Formula & Space group & Case & Method & Remark & Result \\
\hline
amorphous Ta$_{2}$O$_{5}$-SrO (molar ratio 52.7:47.3) & - & - & ML-r2SCAN meta-GGA & a learned potential made the glass & static dielectric constant 15.9 \\
AgAs$_{2}$S$_{2}$O$_{6}$F$_{6}$ & P-1 & - & ML-r2SCAN+rVV10 and HSE06 & - & static dielectric constant 5.15 \\
SrAg2Ge2Se2O4 & Pm & - & ML-evGW0 & - & predicted band gap 2.68 eV \\
junction between In$_{0.3125}$Ga$_{0.6875}$As$_{0.875}$P$_{0.125}$ and In$_{0.125}$Al$_{0.625}$Ga$_{0.25}$As grown on GaAs$_{0.9375}$Sb$_{0.0625}$(001) & - & - & ML-HSE06 + SOC & this method failed a lab check & hole barrier from the first layer into the second 0.35 eV \\
CuPd (110) bonded to Cu$_{2}$O (111) (cuprite type) & - & - & ML-r2SCAN+rVV10 with HSE06 band edges & - & electron barrier 1.08 eV \\
LiGa(SO$_{4}$)$_{2}$ & C2/m & - & ML-r2SCAN meta-GGA & - & hole mass 2.36 m_e \\
Ge(PO$_{4}$)F & Pnma & - & ML-r2SCAN meta-GGA & - & hole mass 3.15 m_e \\
Tc$_{2}$FeRh$_{4}$Sb & P4/mmm & (113) face & ML-r2SCAN meta-GGA & - & surface energy 1.94 J/m² \\
junction between In$_{0.375}$Ga$_{0.625}$As and Si$_{0.46875}$Ge$_{0.53125}$ grown on Si(110) & - & - & ML-HSE06 + SOC & this method failed a lab check & electron barrier from the first layer into the second 0.15 eV \\
CoIr & P4/mmm & - & ML-PBEsol + SOC & - & phonon-limited resistivity at 300 K 12.9 μΩ cm \\
K2Ni2WO6 & C2/m & - & ML-r2SCAN+U & - & electron effective mass 5.4 electron masses \\
LiScSb$_{2}$S$_{5}$ & Cmc2$_{1}$ & - & ML-r2SCAN+rVV10 & - & electron effective mass 0.54 electron masses \\
Ag$_{2}$GaAlSe$_{4}$ & I-4 & substitutional B on the Al site (BAl) & ML-r2SCAN+rVV10 with HSE06 band edges & further charges may be stable & transition level above valence band (0/-1) 2.08 eV \\
Sr2YVO6 & C2/m & - & ML-r2SCAN meta-GGA & - & formation energy -3.20 eV per atom \\
Ca$_{2}$Pd$_{2}$Ag$_{15}$ & R-3m & - & ML-r2SCAN meta-GGA & - & phonon-limited resistivity at 300 K 6.4 μΩ cm \\
Ge (110)/ZrBi interface & - & - & ML-r2SCAN with HSE06 band edges & this method failed a lab check & electron barrier 0.46 eV \\